Ca3Ga6CoNi4Ir6 (Cmcm) / ML-DFT-r2SCAN / bulk over shear modulus: 2.6
Mg3HgTe8 (R-3) / ML-r2SCAN+rVV10 / bulk over shear modulus: 1.9
CuTl (Pm-3m) / ML-DFT-r2SCAN / bulk over shear modulus: 5.8
Y9Sc3In3Ga12SnGe8 (R3m) / ML-DFT-r2SCAN / bulk over shear modulus: 1.6
Eu8YAu4 (C2/m) / ML-DFT-r2SCAN / bulk over shear modulus: 2.4
AgBiTeSe (I212121) / ML-r2SCAN+rVV10 / bulk over shear modulus: 3.5
SrSb2B4O12 (R3) / ML-DFT-r2SCAN / bulk over shear modulus: 2.1
BaRh2GeSn (I4mm) / ML-DFT-r2SCAN / bulk over shear modulus: 1.6
Ga4NiSn4 (C2/m) / ML-DFT-r2SCAN / bulk over shear modulus: 2.8
K2Li2CaMgSi2O8 (P-1) / ML-DFT-r2SCAN / bulk over shear modulus: 1.7
Li3BeAg3I8 (Pm-3m) / ML-DFT-r2SCAN / bulk over shear modulus: 2.3
Sb5MgAl (P4/mmm) / ML-DFT-r2SCAN / bulk over shear modulus: 3.7
Ba4AlIn7Ga4Au16 (Cm) / ML-DFT-r2SCAN / bulk over shear modulus: 3.7
Rh4Zn3Al (P4/mmm) / ML-DFT-r2SCAN / bulk over shear modulus: 2.1
Y2SrTiO6 (C2/m) / ML-DFT-r2SCAN / bulk over shear modulus: 2.2
CaAuCr2 (P3m1) / ML-DFT-r2SCAN / bulk over shear modulus: 1.9